Predictions of a model fitted to DFT for real and hypothetical materials

Calculations on the Al0.25Ga0.75As0.375P0.625/GaAs interface on a (110) InP substrate with ML-HSE06+SOC (remark: this method failed a lab check) yield a VBO (Al0.25Ga0.75As0.375P0.625 − GaAs) of -0.27 eV.

With ML-HSE06 hybrid DFT, we obtain for a missing As atom (v_As) in As2Te3 (space group R-3m, no. 166) (remark: further charges may be stable) an E(−1/0) - E_VBM of 0.01 eV.

With ML-r2SCAN meta-GGA, we obtain for Pd4MgSr2Sb3 (space group P-4m2, no. 115) a plasma energy ħω_p of 4.03 eV.

Calculations on ordered Rb2Ge0.5Si0.5S3 (010) (space group Cm, no. 8) with ML-r²SCAN+rVV10 yield a γ_surf of 0.31 J/m^2.

With ML-r²SCAN+rVV10, we obtain for P63/mmc V2AlC(0001) on R-3m RbDyS2(0001) (remark: this method failed a lab check) a work of separation (WoS) of 0.30 J/m^2.

Calculations on Zn0.625Cd0.375Se0.3125Te0.6875/Hg0.3125Zn0.6875Se0.1875Te0.8125 on GaSb(110) with ML-HSE06+SOC (remark: this method failed a lab check) yield a VBO (Zn0.625Cd0.375Se0.3125Te0.6875 − Hg0.3125Zn0.6875Se0.1875Te0.8125) of -0.26 eV.

Calculations on HfV on a-ZrO2, with 2 O/nm² at the interface with ML-r2SCAN meta-GGA (remark: a learned potential made the glass; this method failed a lab check) yield an effective work function (EWF) of 3.62 eV.

With ML-r2SCAN meta-GGA, we obtain for AuAg3Se2 (space group R32, no. 155) an average electron effective mass of 0.28 m0.